Estimated by a model fitted to DFT

crystal, system, functional, result
monoclinic Ga2O3, gallium-site aluminum paired with gallium-site tantalum, ML-estimated hybrid DFT (HSE06), "complex binding energy (EF at midgap, positive = bound) 0.03 eV"
wurtzite GaN, interstitial gallium paired with interstitial hydrogen, ML-hybrid DFT (HSE06), "complex binding energy (Ga_{i}^3+ + H_{i}^+ → (Ga_{i}–H_{i})^4+, positive = bound) -0.98 eV"